Estimates, from a fitted model

Columns: ML-estimated volume per atom [Å³/atom]; ML-estimated bulk modulus [gigapascals]; ML-estimated total thermal conductivity [W/m·K]
As2OsO2F14: 14.28, 12.1, 1.22
SrMnC4F5O3: 14.72, 27.3, 1.61
DyH9N3Cl3: 12.14, 24.8, 1.40
S4H16C4TeN8Cl2: 12.42, 12.2, 1.17
RbTiDy3: 36.3, 20.6, 3.16
NdH5Ti2O8 (P21/c, no. 14): 9.79, 77, 1.51
K2CoAgC6N6 (P21/c): 17.79, 28.8, 1.42
Nb3RbO8: 15.23, 80, 1.88
SmGeSe (Pnma, no. 62): 23.1, 77, 9.3
KRbAsO4F: 17.48, 31.7, 1.03
Cd2GeSe4: 26.4, 38.9, 1.35
C16Cl15 (P1): 18.77, 10.2, 3.36
Yb0.95Zr0.05Be2P2: 15.74, 87, 6.8
Cu3Ti2Se2: 15.35, 103, 2.18
Cu2B2HgO6: 11.47, 74, 3.11
Ce3P4Si2: 22.3, 82, 2.51